Estimates for ideal, clean interfaces

Task: estimate the ML-predicted r2SCAN+rVV10 result for a film of MnAl(001) on Nb$_{21}$S$_{8}$(110).
Answer: work of separation 3.7 J/m²

Q: What does ML-predicted r2SCAN+rVV10 give for a film of tetragonal YSi$_{2}$(001) on AlInP$_{2}$(100) [zincblende (110)] (remark: this method failed a lab check: work of separation)?
A: The work of separation is 1 J/m².

Task: estimate the ML-predicted r2SCAN+rVV10 result for a film of Cu$_{3}$Ge(001) on TlI(001) (remark: this method failed a lab check: work of separation).
Answer: work of separation 0.8 J/m²

Task: estimate the ML-predicted r2SCAN+rVV10 result for a film of Co$_{2}$FeAl(110) on Ag(110).
Answer: work of separation 2.7 J/m²

Task: estimate the ML-predicted r2SCAN+rVV10 result for a film of NdCd(110) on IrSi(010).
Answer: work of separation 3.1 J/m²

Q: What does ML-predicted r2SCAN+rVV10 give for a film of Ag$_{2}$ZnSiS$_{4}$(010) on Er$_{2}$O$_{2}$Se(0001)?
A: The work of separation is 0.8 J/m².

Task: estimate the ML-predicted r2SCAN+rVV10 result for a film of ScGe(111) on Ir$_{2}$P(110).
Answer: work of separation 3 J/m²

Task: estimate the ML-predicted r2SCAN+rVV10 result for a film of TiNiSn(100) on MgRh$_{2}$O$_{4}$(100).
Answer: work of separation 4.3 J/m²